Surrogate-model predictions

When a film of ZrNi3(10-11) (P63/mmc) on chromium(110) (Im-3m) is calculated with surrogate r2SCAN+rVV10, the W_sep is 4.6 J m⁻². We ran surrogate r2SCAN+rVV10 on a film of Pt3Si(10-1) (C2/m) on dicopper tin trisulfide (010) (Cc) (remark: this method failed a lab check: work of separation) and found that its W_sep is 1.97 J m⁻².